Machine-learning estimates, not calculations

zinc-blende InP, Sr at a site normally held by In directly beside the Ga_P substitutional defect / ML-predicted HSE06 (remark: shallow levels aren't counted) / E(+1/0) − E_VBM 0.41 eV
α-Al2O3 (R-3c), Fe_Al-H_i complex / estimated HSE06 (remark: shallow levels aren't counted) / +2/+1 thermodynamic level (from VBM) 0.7 eV
zircon, ZrSiO4, one Hf atom in place of a host Si atom and substitutional Hf on the Si site on neighbouring sites / estimated HSE06 (remark: shallow levels aren't counted) / +2/+1 charge-state transition energy above the VBM 0.05 eV
anatase TiO2, first-neighbour pair formed by Mn at a site normally held by Ti and Mg at a site normally held by Ti / surrogate HSE06 (remark: shallow levels aren't counted) / E(+3/+1) − E_VBM 0.81 eV
diamond cubic Si, extra N atom between lattice sites next to Au on the Si sublattice / ML-predicted HSE06 (remark: shallow levels aren't counted) / 0/-1 level, VBM-referenced 0.73 eV
zinc-blende SiGe, Br_Si-Ge_i pair, an ordered alloy / estimated HSE06 (remark: shallow levels aren't counted) / transition level for 0/-1 relative to the VBM 0.89 eV
3C-SiC, Co on C's site next to Ge on Si's site / ML-predicted HSE06 (remark: shallow levels aren't counted) / ε(+2/+1) − E_V 0.6 eV
HfO2 (Pca21), S replacing an O atom paired with Si substituting for O / estimated HSE06 (remark: shallow levels aren't counted) / thermodynamic charge transition level (+2/0) from the valence band 3.09 eV